Neural-network predictions for materials that may not exist (not calculations).

When the Mo3B2(201)/SiO2(001) [I-42d] interface is calculated with ML-r2SCAN+rVV10 with HSE06 band edges (remark: this method failed a lab check), the n-type barrier height is 3.28 eV.
When the MoN(10-10)/triclinic HfZrO4(001) [baddeleyite (001)] interface is calculated with ML-r2SCAN+rVV10 with HSE06 band edges (remark: this method failed a lab check), the n-type barrier height is 1.42 eV.
We ran ML-r2SCAN+rVV10 with HSE06 band edges on the Au(110)/KPrS2(10-14) interface (remark: this method failed a lab check; 4f levels left out) and found that its n-type barrier height is 0.94 eV.
We ran ML-r2SCAN+rVV10 with HSE06 band edges on R3m NiS(10-11) on F-43m InAs(100) (remark: this method failed a lab check) and found that its n-type barrier height is -0.08 eV.
When the Nb5Se4(110)/ZnF2(101) interface is calculated with ML-r2SCAN+rVV10 with HSE06 band edges (remark: this method failed a lab check), the n-type barrier height is 0.91 eV.
When I4/mcm Zr2Si(001) on P3221 SiO2(01-11) is calculated with ML-r2SCAN+rVV10 with HSE06 band edges (remark: this method failed a lab check), the n-type barrier height is 2.47 eV.
When the NbP(001)/B(10-11) interface, coincidence cell 2 is calculated with ML-r2SCAN+rVV10 with HSE06 band edges (remark: this method failed a lab check), the n-type barrier height is 1.42 eV.
When Pm-3m NiAl(110) on C2/c ZnSiO3(100) is calculated with ML-r2SCAN+rVV10 with HSE06 band edges (remark: this method failed a lab check), the n-type barrier height is 1.78 eV.
We ran ML-r2SCAN+rVV10 with HSE06 band edges on P63/mmc Mg(10-11) on Ia-3 Gd2O3(110) (remark: this method failed a lab check; 4f levels left out) and found that its n-type barrier height is 1.00 eV.
When the Ta(110)/Pb3O4(110) interface is calculated with ML-r2SCAN+rVV10 with HSE06 band edges (remark: this method failed a lab check), the n-type barrier height is 0.20 eV.
When the Sr(0001)/BeS(110) interface is calculated with ML-r2SCAN+rVV10 with HSE06 band edges (remark: this method failed a lab check), the n-type barrier height is 0.88 eV.
When the TiAl(101)/MoSe2(0001) interface is calculated with ML-r2SCAN+rVV10 with HSE06 band edges (remark: this method failed a lab check), the n-type barrier height is 0.54 eV.
When the PdGa(110)/cubic CdS(110) interface is calculated with ML-r2SCAN+rVV10 with HSE06 band edges (remark: this method failed a lab check), the n-type barrier height is 0.38 eV.
When Fm-3m Ca(111) on Fd-3m MgAl2O4(111), fit 2 is calculated with ML-r2SCAN+rVV10 with HSE06 band edges (remark: this method failed a lab check), the n-type barrier height is 1.75 eV.
We ran ML-r2SCAN+rVV10 with HSE06 band edges on the NbAs(101)/Sr3SiO(100) interface (remark: this method failed a lab check) and found that its n-type barrier height is 0.65 eV.
We ran ML-r2SCAN+rVV10 with HSE06 band edges on P4/mmm FePt(001) on Pnma Sb2S3(101), fit 3 (remark: this method failed a lab check) and found that its n-type barrier height is 0.94 eV.